Estimates, from a fitted model

For each compound: ML-estimated bulk modulus [GPa]; ML-estimated enthalpy of formation from the elements [eV per atom]; ML-estimated thermal conductivity κ [W/(m K)]
BeGa₂Se₄ 54 -0.81 4.35
NaNiPO4 79 -2.23 3.81
NiMo 243 -0.06 36.2
Fe₀.₈₆S₀.₁₅Te₀.₈₅ 35.9 -0.21 2.47
RbAg₆S₄ 42.7 -0.34 0.251
ZrFeF₆ (R3̄) 9.3 -3.39 1.80
In₀.₀₄Al₀.₇₆Ni₆.₃₂W₀.₈₈ 211 -0.20 20.9
EuTeO4 107 -2.29 3.24